Rough figures, taken from calculations and perturbed at random.

The approximate r2SCAN result for the binding energy (positive if they attract) (La_Zr(+1) + N_O(+5) → La_Zr–N_O(+6)) of a complex of a nitrogen dopant on an oxygen site and a lanthanum dopant on a zirconium site (N_O–La_Zr) in ordered Hf0.5Zr0.5O2 (Pc, an ordered alloy) (remark: the host may rearrange around La_Zr–N_O(+6); La_Zr–N_O(+6) may not be converged; the host may rearrange around La_Zr(+1); the host may rearrange around N_O(+5); N_O(+5) may not be converged) is about 1.3 eV.
For a system consisting of Hf on Zr's site next to interstitial O in monoclinic ZrO2 (P21/c), the approximate HSE06 binding energy (positive if they attract) (Fermi level at the conduction band's bottom) is -0.05 eV.
We report the approximate PBE0 binding energy (positive if they attract) (Al_Si(-1) + P_Si(-1) → Al_Si–P_Si(-2)) for a complex of a phosphorus dopant on a silicon site and an aluminum dopant on a silicon site (P_Si–Al_Si) in hafnon (hafnium silicate) (remark: Al_Si–P_Si(-2) has rearranged away from the named sites) as about 0.09 eV.
For a complex of a hydrogen interstitial and a scandium dopant on a zirconium site (H_i–Sc_Zr) in baddeleyite (zirconia), the binding energy (positive if they attract) (Sc_Zr(-1) + H_i(-1) → Sc_Zr–H_i(-2)) at the approximate HSE06 level of theory is -0.03 eV.
Approximate HSE06 | a complex of a fluorine dopant on an oxygen site and a fluorine dopant on an oxygen site (F_O–F_O) in monoclinic zirconia (P21/c) | binding energy (positive if they attract) (F_O(0) + F_O(0) → F_O–F_O(0)) | about -0.03 eV
In this work, the binding energy (positive if they attract) (Fermi level at mid-gap) for a complex of a fluorine dopant on an oxygen site and a carbon dopant on an oxygen site (F_O–C_O) in hafnium oxide (HfO2) (Pca21) at the approximate HSE06 level is 0.29 eV.
Note that the approximate HSE06 binding energy (positive if they attract) (Fermi level at the valence band's top) for a complex of a copper dopant on a gallium site and a carbon dopant on an arsenic site (Cu_Ga–C_As) in cubic gallium arsenide (remark: C_As–Cu_Ga(0) may not be converged) is 0.1 eV.
Method: approximate HSE06; property: binding energy (positive if they attract) (Sc_Hf(0) + H_i(+1) → Sc_Hf–H_i(+1)); structure: a complex of a hydrogen interstitial and a scandium dopant on a hafnium site (H_i–Sc_Hf) in monoclinic hafnium oxide (P21/c); value: about 0.53 eV.
For a complex of a hydrogen interstitial and an antimony dopant on a germanium site (H_i–Sb_Ge) in rutile germanium dioxide, we find the approximate HSE06 binding energy (positive if they attract) (Sb_Ge(+1) + H_i(+1) → Sb_Ge–H_i(+2)) to be -0.79 eV.
